Ge<sub>2</sub>ZrO<sub>6</sub> (Ibam)
functional: ML-DFT-r2SCAN
r2SCAN gap without SOC: 4.9 eV

CaNi<sub>5</sub>Ba (I-4m2)
functional: ML-DFT-r2SCAN
elastic constant C<sub>11</sub>: 129 GPa

rhombohedral LiCoO2(0001)/orthorhombic TlAgTe(001)
functional: ML-r²SCAN+rVV10
interface dipole Δ: -2.1 eV

MoSi2-type TaNi<sub>2</sub>(110) on top of orthorhombic InI(010)
functional: ML-r²SCAN+rVV10
interface dipole Δ: 1.0 eV

SiTe3WO14 (P2)
functional: ML-DFT-r2SCAN
α<sub>el</sub>: 28 Å³ per formula unit

AlCoIn<sub>2</sub> (P4mm)
functional: ML-DFT-r2SCAN
minimum principal-axis bare plasma energy ħω_p,min: 4.1 eV

ScY<sub>2</sub>SrSe<sub>4</sub> (P2/m)
functional: ML-DFT-r2SCAN
interband part of Im ε(ω) at a photon energy of 5 eV: 6.5

Ca3Se2S (C2/m)
functional: ML-r²SCAN+rVV10
energy of zero-point lattice vibrations: 32 meV per atom

SnGa<sub>4</sub>La<sub>2</sub>Sb<sub>3</sub> (P-4m2)
functional: ML-DFT-r2SCAN
magnetization M: 0.00 μ_B/atom

MgO2 (I4/m)
functional: ML-r²SCAN+U
effective mass of holes in the a–b plane: 6 m_0

PtIr<sub>3</sub>Hf<sub>4</sub> (P4/mmm)
functional: ML-DFT-r2SCAN
CIE 1976 lightness: 73

NiAgZn4 (C2/m)
functional: ML-DFT-r2SCAN
absorption cross section per unit volume of a small sphere in water from 700 to 1350 nm: 4.4 μm²/μm³

chalcopyrite ZnSiSb<sub>2</sub>
functional: ML-r²SCAN+rVV10 shifted to the HSE06 gap
index of refraction at 589 nm: 4.8

Al22Cu5Pd8Rh6 (Ama2)
functional: ML-DFT-r2SCAN
mean phonon frequency: 215 cm^-1

SnMgBa<sub>2</sub>Se<sub>4</sub>(001) surface (P2/m)
functional: ML-r²SCAN+rVV10
tensile surface stress τ averaged over in-plane directions: 0.1 N/m

Au<sub>2</sub>PdSc<sub>3</sub>Mg<sub>3</sub> (Pmmm)
functional: ML-DFT-r2SCAN
elastic anisotropy index Aᵁ: 2.0